Surrogate-model predictions

Formula & Symmetry & Case & Method & Binding energy (positive if they attract) (Fermi level at the valence band's top) [eV] \\
\hline
diamond cubic Si & Fd-3m & chromium atom at an interstitial site beside a Te_Si substitution & ML-predicted HSE06 & -0.56 \\